Predictions of a model fitted to DFT for real and hypothetical materials.

We ran ML-r²SCAN+U on MgNiHf2O6 [R3, #146] and found that its hole mass is 9.8 m_0.

We ran ML-r²SCAN+rVV10 on the AlTeF5(100) surface [Pnma, #62] and found that its IP is 7.66 eV.